Estimates, from a fitted model

For each compound: ML-estimated lattice constant a [ångströms]; ML-estimated Debye temperature [kelvin]
F-43m YNi0.72BiPt0.28, 6.7 267
cubic RbCrF$_6$ (Fm$\bar{3}$m), 7.8 184
cubic KIn$_2$S$_3$I (F$\bar{4}$3m), 8.4 169
tetragonal YbCl$_4$ (I4$_1$/amd), 8.1 167
hexagonal Ti$_{0.24}$V$_{0.17}$Zr$_{0.17}$S$_{0.17}$Co$_{0.17}$Fe$_{0.024}$Mg$_{0.056}$ (P6$_3$/mmc), 8.2 404
cubic Mn$_2$BPd$_3$ (P4$_3$32), 7.8 285
I-43m Te24S5, 5.96 147
cubic Cr$_3$Pd (Pm$\bar{3}$n), 4.80 400
Fd-3m CaMn2, 7.1 329
tetragonal TiV$_{2.8}$W$_{4.2}$ (P4/mmm), 3.09 325
I4/mcm Fe4TiPB2, 5.45 604
tetragonal LiAlZn$_2$Se$_4$ (I$\bar{4}$2m), 5.70 276
cubic CoBiS (P2$_1$3), 6.23 306
tetragonal KSn$_2$Br$_5$ (I4/mcm), 8.1 137
tetragonal FeAg$_2$Si$_{0.06}$Sn$_{0.94}$Se$_4$ (I$\bar{4}$2m), 5.87 181
rhombohedral H$_2$Ta$_4$O$_{11}$ (R3c), 6.03 399
cubic Ti$_3$N (Pm$\bar{3}$n), 5.06 483
hexagonal InCl$_3$ (P6$_3$/m), 6.4 163
cubic Zr$_{0.9}$Ti$_{0.1}$C$_{0.91}$ (Fm$\bar{3}$m), 5.34 701
cubic Na$_2$FeNiSr$_6$N$_6$ (Fm$\bar{3}$m), 8.3 309
cubic Mg$_2$BaIr (F$\bar{4}$3m), 8.0 189
tetragonal In$_{0.1}$Pb$_{0.9}$ (I4$_1$/amd), 8.2 100
P4/nmm YbAs2Rh2, 4.10 265
cubic Nd$_{0.25}$Sm$_{0.75}$ (Im$\bar{3}$m), 4.28 159